# Output of a DFT surrogate (not calculations)

Calculations on P and As on each other's sites in As3 La6 P1 S2 (space group C2/m) (charge: 0) with ML-r2SCAN+rVV10 yield a formation energy of a pair of neighbouring anti-site defects of 0.0 eV.
With ML-r2SCAN with HSE06 band edges, we obtain for the interface between Ni₃B and 6H-SiC (0001̄) (remark: this method failed a lab check) a φBn of 1.1 eV.
Calculations on the interface between MnSi and InP (001) with ML-r2SCAN with HSE06 band edges (remark: this method failed a lab check) yield a φBn of 0.3 eV.
With ML-r2SCAN+U, we obtain for orthorhombic Mn₃V₂O₈ an electron band mass of 7 m_0.
With ML-HSE06, we obtain for B7 Ga4 Li4 O20 Y1 (space group P1̄) an estimated Eg of 6.4 eV.
Calculations on Br8 In4 Sr1 V1 (space group P31m) with ML-r2SCAN+rVV10 yield a B0 of 16 GPa.
With ML-r2SCAN, we obtain for N7 Re2 W5 (space group C2) an estimated Eg of 0.0 eV.
With ML-r2SCANh, we obtain for Bi1 Nb2 Np1 O10 Sr3 (space group P312) a formation energy of -2.9 eV atom⁻¹.
With ML-PBEsol, we obtain for a (110)-oriented Al5 Mn1 Sc1 surface (space group P4/mmm) a work function φ of 4.2 eV.
Calculations on the Rh (001)/Li-terminated LiAlO₂ (101) (γ-LiAlO2 structure) interface with ML-r2SCAN+rVV10 with HSE06 band edges yield a φBn of 2.8 eV.
Calculations on amorphous B₀.₆Hf₀.₄O₁.₇ on InP with ML-r2SCAN with hybrid band edges (remark: a learned potential made the glass; this method failed a lab check) yield a CBO (barrier for electrons) of 3.6 eV.
Calculations on amorphous Ge₀.₇Al₀.₃O₁.₁₄₇N₀.₄₆₉ with ML-HSE06 (remark: a learned potential made the glass) yield an estimated gap with tail states of 3.7 eV.
Calculations on F-43m CdTe(110) on R-3c TeO3(01-12) with ML-r2SCAN+rVV10 with HSE06 band edges yield a valence-band edge of CdTe above that of TeO₃ of 2.6 eV.
With ML-r2SCAN+rVV10 with HSE06 band edges, we obtain for P-6m2 TaN(10-11) on I4/mmm XeF2(101) (remark: this method failed a lab check) a φBn of 1.1 eV.
Calculations on amorphous (ZrO₂)₀.₄₉₂(Al₂O₃)₀.₁₁₇(HfO₂)₀.₂₂₃(TiO₂)₀.₁₆₈ with ML-r2SCAN (remark: a learned potential made the glass) yield an εs of 20.
Calculations on the Si/Ge₀.₈₄₃₇₅Si₀.₁₅₆₂₅ heterojunction, coherently strained to (001)-oriented Si₀.₂₅Ge₀.₇₅ with ML-HSE06 + SOC (remark: this method failed a lab check) yield a valence-band edge of Si above that of Si₀.₁₅₆₂₅Ge₀.₈₄₃₇₅ of -0.5 eV.
With ML-r2SCAN+rVV10 and HSE06, we obtain for C₁₆H₁₁NOS₂ (space group P1̄) an ion-clamped dielectric constant of 3.5.
Calculations on In0.6875Al0.3125P/GaAs0.5625Sb0.4375 on In0.6875Ga0.3125As(001) with ML-HSE06 + SOC (remark: this method failed a lab check) yield a valence-band edge of In₀.₆₈₇₅Al₀.₃₁₂₅P above that of GaAs₀.₅₆₂₅Sb₀.₄₃₇₅ of -0.8 eV.
Calculations on C₁₁H₉F₂N₃O (space group P1̄) with ML-r2SCAN+rVV10 yield a hole effective mass of 9 m_0.
Calculations on Am1 Mo1 O8 P2 (space group P2) with ML-r2SCAN+U yield a formation energy of -2.7 eV atom⁻¹.
Calculations on amorphous Si80Mg13Sc7 oxynitride with 9% N with ML-r2SCAN (remark: a learned potential made the glass) yield a per-atom formation energy of -2.8 eV atom⁻¹.
With ML-r2SCAN+U, we obtain for Tb9Mn3VRh15O44 (space group Cm) a B0 of 189 GPa.
With ML-r2SCAN, we obtain for Ga2 O5 Zr1 (space group P3̄m1) an average linear thermal expansivity at T = 300 K of 6 ppm/°C.
With ML-r2SCAN+rVV10, we obtain for a (011)-oriented Ge2 Mg3 O7 surface (space group P2₁/c) a γ_surf of 1.3 J m-2.
With ML-r2SCAN+rVV10 with HSE06 band edges, we obtain for P6₃/mmc NiAs (101̄0)/Pn3̄m Ag₂O (110) (remark: this method failed a lab check) a φBn of 0.3 eV.
Calculations on a (101̄)-oriented Pa1 Te4 surface (space group C2/m) with ML-r2SCAN+rVV10 yield a γ_surf of 0.2 J m-2.
Calculations on Al and Ga on each other's sites in ordered Ga₀.₅Al₀.₅As (space group Pca2₁) (charge: 0) with ML-r2SCAN yield a formation energy of a pair of neighbouring anti-site defects of 0.0 eV.
With ML-r2SCAN, we obtain for In4 Pd1 Sc5 (space group P4/mmm) an estimated Eg of 0.0 eV.
Calculations on Mg2 Mo1 Se3 (space group P1̄) with ML-r2SCAN+rVV10 yield an estimated Eg of 1.3 eV.
Calculations on a (210)-oriented Al2 O1 Ti6 surface (space group Fm3̄m) with ML-r2SCAN yield a work function φ of 3.9 eV.
With ML-r2SCAN+rVV10, we obtain for Au1 Ge4 K3 (space group Pmmn) an isotope-pure κph at T = 300 K, averaged over directions (BTE, r2SCAN) of 0.8 W/(m K).
With ML-r2SCAN, we obtain for Ru2Si on CdSe(0001) an interfacial energy γ of 1.3 J m-2.